Values estimated by a neural network for real and hypothetical materials

When Li3 Na3 O6 Sb2 (Pbcn, #60) is calculated with ML-HSE06 hybrid DFT, the high-frequency dielectric constant is 3.16.
We ran ML-HSE06 hybrid DFT on Al1 B1 Ba1 O4 (Ccc2, #37) and found that its high-frequency dielectric constant is 2.59.
We ran ML-r2SCAN meta-GGA on Hf1 O2 Se6 Zr3 (R$\bar{3}$m, #166) and found that its ion-clamped dielectric constant (r²SCAN) is 9.0.
We ran ML-HSE06 hybrid DFT on Ge1 Mg2 Mn6 S14 Sr4 V1 (P2$_1$2$_1$2$_1$, #19) and found that its high-frequency dielectric constant is 5.59.